{"compound": "triclinic ZnH27C33N4ClO7", "space_group": "P-1", "method": "ML-r2SCAN+rVV10", "average electron effective mass [mₑ]": 9.4}
{"compound": "orthorhombic Na2O5Zr2", "space_group": "Pnna", "method": "ML-DFT (r2SCAN)", "average electron effective mass [mₑ]": 1.38}
{"compound": "orthorhombic AsLi3Lu6Mn7O21", "space_group": "Fmmm", "method": "ML-r2SCAN+U", "average electron effective mass [mₑ]": 0.91}
{"compound": "monoclinic K3NaPa2Te6", "space_group": "C2/m", "method": "ML-r2SCAN+rVV10", "average electron effective mass [mₑ]": 19.9}
{"compound": "tetragonal Rb2Sn3", "space_group": "I4/mmm", "method": "ML-DFT (r2SCAN)", "average electron effective mass [mₑ]": 0.36}
{"compound": "rhombohedral As4CaCl6Cu4F6O6", "space_group": "R3", "method": "ML-r2SCAN+U", "average electron effective mass [mₑ]": 1.98}
{"compound": "monoclinic Ca2P2S6", "space_group": "P2_1/c", "method": "ML-r2SCAN+rVV10", "average electron effective mass [mₑ]": 1.79}
{"compound": "orthorhombic Ag2HgS2Se2Si", "space_group": "Fmm2", "method": "ML-DFT (r2SCAN)", "average electron effective mass [mₑ]": 0.148}
{"compound": "orthorhombic HgO4U", "space_group": "Cmmm", "method": "ML-r2SCAN+rVV10", "average electron effective mass [mₑ]": 7.1}
{"compound": "monoclinic LaMo2NaO8", "space_group": "P2/c", "method": "ML-DFT (r2SCAN)", "average electron effective mass [mₑ]": 4.8}
{"compound": "monoclinic Br6HfNa3", "space_group": "P2_1/c", "method": "ML-r2SCAN+rVV10", "average electron effective mass [mₑ]": 6.6}
{"compound": "tetragonal Al2BaCuS4", "space_group": "I-42m", "method": "ML-DFT (r2SCAN)", "average electron effective mass [mₑ]": 0.62}
{"compound": "rhombohedral N3O6Pa", "space_group": "R3m", "method": "ML-DFT (r2SCAN)", "average electron effective mass [mₑ]": 16.0}
{"compound": "cubic NbSe4Tl3", "space_group": "I-43m", "method": "ML-DFT (r2SCAN)", "average electron effective mass [mₑ]": 1.26}
{"compound": "triclinic F4PdZn", "space_group": "P-1", "method": "ML-DFT (r2SCAN)", "average electron effective mass [mₑ]": 3.1}
{"compound": "SrSnS3", "space_group": "Pnma", "method": "ML-DFT (r2SCAN)", "average electron effective mass [mₑ]": 0.68}
{"compound": "trigonal HfO6SiTe", "space_group": "P-31c", "method": "ML-r2SCAN+U", "average electron effective mass [mₑ]": 0.83}
{"compound": "triclinic K2Mo6O24SrTh2", "space_group": "P-1", "method": "ML-DFT (r2SCAN)", "average electron effective mass [mₑ]": 13.1}
{"compound": "monoclinic O4OsY", "space_group": "P2/c", "method": "ML-DFT (r2SCAN)", "average electron effective mass [mₑ]": 3.3}
{"compound": "orthorhombic F4InK", "space_group": "Pbcn", "method": "ML-DFT (r2SCAN)", "average electron effective mass [mₑ]": 0.63}
{"compound": "orthorhombic F4MgSr", "space_group": "Cmcm", "method": "ML-DFT (r2SCAN)", "average electron effective mass [mₑ]": 0.55}
{"compound": "orthorhombic Ba2Ge2Te5", "space_group": "Pna2_1", "method": "ML-r2SCAN+rVV10", "average electron effective mass [mₑ]": 0.55}
{"compound": "rhombohedral AcBiO6Ra2", "space_group": "R-3", "method": "ML-DFT (r2SCAN)", "average electron effective mass [mₑ]": 0.48}
{"compound": "triclinic MnO5PSn", "space_group": "P-1", "method": "ML-r2SCAN+U", "average electron effective mass [mₑ]": 1.23}
{"compound": "FrPH", "space_group": "P1", "method": "ML-r2SCAN+rVV10", "average electron effective mass [mₑ]": 0.45}
{"compound": "C16H16CaO10S", "space_group": "C2", "method": "ML-r2SCAN+rVV10", "average electron effective mass [mₑ]": 6.8}
{"compound": "Na5Ga3F14", "space_group": "P21/c", "method": "ML-DFT (r2SCAN)", "average electron effective mass [mₑ]": 0.60}
{"compound": "monoclinic Ca3Co2Ge4O14", "space_group": "Cm", "method": "ML-r2SCAN+U", "average electron effective mass [mₑ]": 14.9}
{"compound": "orthorhombic Al3NaO5", "space_group": "Pna2_1", "method": "ML-DFT (r2SCAN)", "average electron effective mass [mₑ]": 0.44}
{"compound": "rhombohedral Bi2O2PbSe2", "space_group": "R-3m", "method": "ML-r2SCAN+rVV10", "average electron effective mass [mₑ]": 0.205}
{"compound": "monoclinic Li2O3Sn", "space_group": "C2/m", "method": "ML-r2SCAN+rVV10", "average electron effective mass [mₑ]": 0.46}
{"compound": "monoclinic CaH2O12V4", "space_group": "P2_1/c", "method": "ML-DFT (r2SCAN)", "average electron effective mass [mₑ]": 8.1}